Estimates, from a fitted model

Columns: ML-estimated volume per atom [Å³]; ML-estimated formation enthalpy [eV/atom]; ML-estimated melting temperature [K]; ML-estimated bulk modulus K [GPa]
GdMg4B3O10: 10.18 -3.12 1700 140
Rb3H5Ca: 23.1 -0.37 840 15
Te22Ti3N9: 24.5 -0.05 790 36
Br4Cr4O3: 18.78 -1.60 1400 29
FeMo0.99HSeS0.01O7: 12.74 -1.45 860 44
(NF4)2PdCl4: 17.40 -0.69 270 10
rubidium sodium gadolinium fluoride (Rb2NaGdF6): 17.53 -3.58 1200 40
rubidium indium arsenide (Rb3InAs2): 37.3 -0.54 950 18